Surrogate-model predictions for possibly hypothetical materials (not first-principles results):

β-Al0.75In0.5Ga0.75O3/β-Al1.5Ga0.5O3 on β-Al0.75In0.5Ga0.75O3(−201) | an ML model of a dielectric-dependent hybrid + spin-orbit coupling (remark: this method failed a lab check) | electron barrier from the first layer into the second: 0.81 eV
tetragonal TaMoN(001)/tetragonal AlInP2(100) [zincblende (110)] stack, coincidence cell 4 | ML-r²SCAN+rVV10 (remark: this method failed a lab check) | work of separation: 1.18 J/m²
Ga4Zr2Mg3As4S7 in P-1, No. 2, point defect S_As | ML-HSE06 hybrid DFT (remark: further charges may be stable) | transition level above valence band (+1/0): 0.92 eV
BaTeO6S in P2_1/c, No. 14 | ML-r2SCAN meta-GGA | shear modulus: 20.8 GPa
amorphous Ge–P–Mg–O (17.9 at.% Ge, 8.9 at.% P, 7.6 at.% Mg and 65.6 at.% O) | ML-r²SCAN with HSE06's shift (remark: a learned potential made the glass; this method failed a lab check) | predicted Tauc gap: 4.95 eV
GaP0.1875As0.8125/Ga0.1875Al0.8125P heterojunction on a (001) GaAs substrate | ML-HSE06 + spin-orbit coupling (remark: this method failed a lab check) | hole barrier from the first layer into the second: 0.74 eV
orthorhombic SrSn(010)/rhombohedral B(10-11) stack | ML-r²SCAN+rVV10 (remark: this method failed a lab check) | work of separation: 1.85 J/m²
(111) strontium fluoride surface in Fm-3m, No. 225 | ML-r2SCAN meta-GGA | ionization potential: 8.20 eV
A15 IrNb3 | ML-r2SCAN meta-GGA | resistivity at 300 K: 31.9 μΩ cm
Os solute in Ta at 800 K | ML-r2SCAN meta-GGA | free energy of segregation to grain boundaries: -0.36 eV
amorphous Ir65Zr6Y10C19 | ML-r2SCAN meta-GGA (remark: a learned potential made the glass) | density: 14.11 g/cm³
NbN(100)–1L HfS2 interface | ML-r²SCAN+rVV10 | unrelaxed work of separation: 1.54 J/m²
PbZr0.25Ti0.75O3/KNbO3 on NaTa0.5Nb0.5O3(001) | an ML model of a dielectric-dependent hybrid + spin-orbit coupling (remark: this method failed a lab check) | hole barrier from the first layer into the second: 1.16 eV
amorphous N2Te3 (mass density 2.742 g cm⁻³) | ML-r²SCAN+rVV10 (remark: a learned potential made the glass) | formation energy: 0.33 eV/atom
(0001) Pd3Ca2O8 surface in R-3m, No. 166 | ML-r2SCAN meta-GGA | ionization potential: 3.23 eV
Y2TiTaO3N3 in Pm, (010) surface | ML-r2SCAN meta-GGA | ionization potential: 4.87 eV
FeMo2PIrN in P4/mmm, No. 123 | ML-r2SCAN meta-GGA | shear modulus: 127 GPa
CdTe/Cd0.3125Mg0.6875Te on CdS0.25Te0.75(001) | ML-HSE06 + spin-orbit coupling (remark: this method failed a lab check) | hole barrier from the first layer into the second: 0.51 eV
K3Sc4C8N16 in P-3m1, No. 164 | ML-r2SCAN meta-GGA | shear modulus: 21.2 GPa
Ge solute in Ni at 550 K | ML-r2SCAN meta-GGA | free energy of segregation to grain boundaries: -0.38 eV
In3AsS6 in P-1, No. 2 | ML-DD-RSH-CAM with spin-orbit coupling | predicted band gap: 2.16 eV
amorphous Mg–Al–Si–O (18 at.% Mg, 15.5 at.% Al, 8.4 at.% Si and 58.1 at.% O) | ML-r2SCAN meta-GGA (remark: a learned potential made the glass) | formation energy: -2.99 eV/atom
Cu3Cr2Mn8Si2C3 in P4_2/mmc, No. 131 | ML-r2SCAN meta-GGA | plasma frequency: 1.88 eV
BeCd4Se5 in I-4, No. 82 | ML-DD-RSH-CAM with spin-orbit coupling | predicted band gap: 2.30 eV